{"compound": "AgCu2Ga3La3", "space_group": "#189", "method": "ML-r2SCAN", "transverse sound velocity [km/s]": 1.97}